Ga2V3O8 (space group P63mc, hexagonal), (11-20) surface | ML-r2SCAN | ionization potential (IP) 5.05 eV